Surrogate-model predictions

| crystal | symmetry | system | method | remark | result |
|---|---|---|---|---|---|
| YOF | - | +5 state of the Ta interstitial, rhombohedral | ML-estimated r2SCAN | - | long-range migration barrier 2.31 eV |
| bulk hexagonal BN | - | H interstitial beside a Cl atom occupying a N site | estimated HSE06 | - | pair binding energy at total charge +3 -1.49 eV |
| HfZrO4 | Pc | 1NN complex of La on the Hf sublattice with Ga on the Zr sublattice, an ordered alloy | estimated HSE06 | - | complex binding energy with E_F at mid-gap 0.13 eV |
| anatase (TiO2) | - | substitutional Ge on the Ti sublattice paired with Na substituting for Ti | estimated HSE06 | shallow levels aren't counted | energy of the -1/-3 transition below the conduction band bottom 2.1 eV |
| ceria (CeO2) | Fm-3m | Co_i defect as a nearest neighbour of the In_Ce substitutional defect | ML-predicted HSE06 | shallow levels aren't counted | (+2/+1) level measured from the valence band maximum 1.66 eV |
| zircon-type HfSiO4 | - | complex of Be on the Si site and a C interstitial | ML-HSE06 | shallow levels aren't counted | +4/+3 level, VBM-referenced 0.23 eV |
| bulk 2H-MoS2 | - | Mg occupying one Mo site as a nearest neighbour of the As-on-S substitution | estimated HSE06 | - | stabilization energy of the pair in As_S(-1) + Mg_Mo(-2) → As_S–Mg_Mo(-3) -0.51 eV |
| rutile GeO2 | P42/mnm | O vacancy directly beside one K atom in place of a host Ge atom | ML-predicted HSE06 | shallow levels aren't counted | +3/+2 level relative to the VBM 0.02 eV |
| MgO | Fm-3m | complex of P substituting for Mg and one Ge atom in place of a host Mg atom at nearest-neighbour separation | ML-HSE06 | shallow levels aren't counted | -2/-3 level relative to the VBM 6.25 eV |
| rutile SnO₂ | No. 136 | vanadium hopping between interstitial positions, q=+5 | ML-predicted r2SCAN | - | migration barrier 0.64 eV |
| GaAs | F-43m | -2 state of O_As + V_As complex, zinc-blende | ML-estimated HSE06 | - | migration enthalpy 2.7 eV |
| monoclinic HfO2 | - | nearest-neighbour pair of one Cr atom in an interstitial position and a single La atom replacing Hf | ML-estimated HSE06 | - | complex binding energy for total charge -3 -0.05 eV |
| 2H-WS2 | - | interstitial F next to interstitial N | surrogate HSE06 | - | complex binding energy with E_F at the conduction band's bottom -0.05 eV |
| wurtzite ZnO | - | calcium in place of one zinc atom paired with an extra, interstitial lithium atom | surrogate HSE06 | - | association energy for Ca_Zn(0) + Li_i(+1) → Ca_Zn–Li_i(+1) 0.06 eV |
| wurtzite GaN | P63mc | N interstitial beside Ta replacing a Ga atom | ML-predicted HSE06 | - | pair binding energy (Ta_Ga(+1) + N_i(-1) → Ta_Ga–N_i(0)) 1.86 eV |
| crystalline InGaZnO4, with Ga and Zn ordered in rows | - | one P atom in place of a host Zn atom immediately neighbouring Sc occupying one In site | ML-estimated HSE06 | - | binding energy associated with P_Zn(+1) + Sc_In(0) → P_Zn–Sc_In(+1) 0.13 eV |
| α-Al2O3 | - | vacancy of Al next to interstitial Fe | ML-HSE06 | - | binding energy for all-neutral constituents 9.39 eV |
| Ga2O3 | C2/m | Ta interstitial with charge +2, β-phase | surrogate r2SCAN | - | migration enthalpy 1.21 eV |
| diamond | - | single Fe interstitial immediately neighbouring a single Te atom replacing C | ML-predicted HSE06 | - | neutral complex dissociation energy 2.02 eV |
| α-quartz SiO2 | - | extra Cr atom between lattice sites paired with N occupying one O site at nearest-neighbour distance | estimated HSE06 | - | binding energy (positive if they attract) (Fermi level at mid-gap) 2.52 eV |
| ZnTe | F-43m | In on Zn's site next to interstitial Li | ML-estimated HSE06 | shallow levels aren't counted | +2/0 thermodynamic level (from VBM) 2.11 eV |
| zinc-blende CdTe | - | mobile interstitial Ar [0] | ML-estimated HSE06 | - | rate-limiting migration barrier 0.77 eV |
| cubic Y2O3 | - | substitutional B on the Y site with the Co_i defect as its nearest neighbour | ML-estimated HSE06 | shallow levels aren't counted | transition level below conduction band (+4/+3) 5.47 eV |
| 3C-SiC | - | Cu_i interstitial beside substitutional Zn on the C sublattice | ML-HSE06 | shallow levels aren't counted | ε(+2/+1) above the valence band maximum 0.19 eV |
| baddeleyite (ZrO2) | - | Al in place of one Zr atom paired with interstitial Li | ML-estimated HSE06 | - | binding energy (positive if they attract) (Al_Zr(-1) + Li_i(+1) → Al_Zr–Li_i(0)) 1 eV |
| TiC | Fm-3m | Ti-site Hf with an adjacent Ti vacancy, rock-salt | surrogate r2SCAN | - | energy barrier for diffusion (excluding formation) 5.26 eV |
| bixbyite In2O3 | - | gallium on the indium site beside copper on the indium site | surrogate HSE06 | - | fixed-charge binding energy for Cu_In(0) + Ga_In(0) → Cu_In–Ga_In(0) 0.11 eV |
| silicon | - | Cu_i-Fe_i pair | estimated HSE06 | shallow levels aren't counted | +1/0 charge-state transition energy above the VBM 0.92 eV |
| hexagonal La2O3 | - | Sb on La's site next to Sc on La's site | ML-predicted HSE06 | shallow levels aren't counted | position of the -2/-3 level above the VBM 5.11 eV |
| c-BAs | - | Mn on B's site next to W on B's site | surrogate HSE06 | shallow levels aren't counted | ε(+1/0) above the valence band maximum 1.28 eV |
| zinc-blende InP | - | Ga at a P site paired with the P vacancy | estimated HSE06 | - | binding energy (attraction positive) for Ga_P(-2) + v_P(+1) → Ga_P–v_P(-1) 0.93 eV |
| zinc-blende SiGe | - | extra F atom between lattice sites and Se substituting for Ge on neighbouring sites, an ordered alloy | ML-estimated HSE06 | - | complex binding energy with E_F at the conduction band's bottom 0.44 eV |